Learned estimates of DFT results for possibly hypothetical materials:

Crystal & Space group & System & Theory & Remark & Result \\
\hline
amorphous aluminum hafnium silicon oxynitride (Hf/(Al+Hf+Si) = 0.3, Si/(Al+Hf+Si) = 0.25, N/(N+O) = 0.32) & - & - & ML-r2SCAN with HSE06's shift & a learned potential made the glass; this method failed a lab check & estimated optical band gap E$_g$ from the Tauc plot 4.4 eV \\
MoSi$_2$/AlP(110) & - & - & ML-DFT (r2SCAN) & - & interfacial energy σ 2.0 J/m² \\
P-4m2 CdZnTe2(100) [zincblende (110)] on R-3 Y6WO12(01-12) & - & - & ML-r2SCAN+rVV10 with HSE06 band edges & - & VBM of CdZnTe$_2$ relative to Y$_6$WO$_{12}$ 2.3 eV \\
chromium zinc germanide Cr$_2$ZnGe & P6$_3$/mmc & (10$\bar{1}$1)-oriented surface & ML-DFT (r2SCAN) & - & work function Φ 4.2 eV \\
Y15Ni6Pd2Au & Imm2 & (110) surface & an ML model of the study of adsorption in HSE06+D4 (starting from r2SCAN's structures) & - & ΔE$_{ads}$(CO) at the HSE06-D4 level -2.9 eV \\
Y-Ta-Ru compound YTaRu$_2$ & Fm$\bar{3}$m & (1 1 0)-oriented surface & ML-r2SCAN+rVV10 & - & work function Φ 3.9 eV \\
amorphous Ge32Ga18Se50 & - & - & ML-DFT (r2SCAN) & a learned potential made the glass & static dielectric constant ε$_0$ 18 \\
Zr$_3$Si$_2$/β-Ga$_2$O$_3$(100) & - & - & ML-DFT (r2SCAN) & - & interfacial energy σ -2.4 J/m² \\
Zr-Pd-Al compound ZrPd$_5$Al & P4/mmm & - & ML-DFT (r2SCAN) & - & bulk elastic modulus 167 GPa \\
rubidium sodium cadmium telluride RbNaCdTe$_2$ & I$\bar{4}$m2 & - & ML-DD-r2SCANH with spin-orbit coupling & - & estimated band gap E$_g$ 2.4 eV \\
Ta-Ti-In compound TaTi$_4$In$_3$ & P4/mmm & - & ML-DFT (r2SCAN) & - & intraband plasma frequency 2.2 eV \\
nickel bismuth oxide NiBi$_2$O$_4$ & P2$_1$/m & - & ML-r2SCAN+U, with HSE06's ε∞ & - & low-frequency dielectric constant 27 \\
Al6IrO12 & R-3 & - & ML-DFT (r2SCAN) & without LO-TO splitting & highest phonon wavenumber at q = 0 (without LO–TO splitting) 849 1/cm \\
Na2PtF6 & P321 & F vacancy & ML-hybrid DFT (HSE06) & further charges may be stable & (+1/0) defect level above the top of the valence band 1.4 eV \\
barium aluminum tin oxide Ba$_3$AlSn$_2$O$_9$ & P$\bar{3}$m1 & - & ML-DFT (r2SCAN) & - & intraband plasma frequency 1.3 eV \\
amorphous Ag$_{0.08}$As$_{0.31}$Se$_{0.61}$ & - & - & ML-r2SCAN+rVV10 & a learned potential made the glass & mass density (ρ) 4.9 g/cm^3 \\
Mg-In-Sn compound Mg$_2$In$_2$Sn & Cmmm & - & ML-DFT (r2SCAN) & - & intraband plasma frequency 8.4 eV \\
AuIn$_2$/3C-SiC(001) & - & - & ML-r2SCAN with HSE06 band edges & this method failed a lab check & n-type SBH 0.5 eV \\
97.4SiO$_{2}$–1.5P$_{2}$O$_{5}$–1La$_{2}$O$_{3}$ glass (mol%) & - & - & ML-r2SCAN+rVV10 & a learned potential made the glass & Young's modulus (Y) 66 GPa \\
CaCuScSeS$_2$ & Cmcm & (0 1 0)-oriented surface, from the bulk band edges & ML-hybrid DFT (HSE06) & - & E$_{vac}$ − E$_{VBM}$ 3.5 eV \\
Al$_6$Cu$_3$Au$_3$Se$_8$O$_4$ & P4$_2$/n & - & ML-DFT (r2SCAN) & - & conduction-band effective mass 0.5 m_e \\
Cm AlGa$_3$N$_4$(010) [wurtzite (11-20)]/Pnma Sb$_2$Se$_3$(101) stack & - & - & ML-r2SCAN+rVV10 with HSE06 band edges & - & VBM of AlGa$_3$N$_4$ relative to Sb$_2$Se$_3$ -0.9 eV \\
Zn-Co-Pt compound Zn$_7$Co$_7$Pt$_2$ & Pmmm & - & ML-DFT (r2SCAN) & - & ρ(300 K) 10 uOhm cm \\
Zn-Cu-Pd-Au compound Zn$_5$Cu$_6$Pd$_5$Au$_4$ & P4/nmm & - & ML-DFT (r2SCAN) & - & bulk elastic modulus 155 GPa \\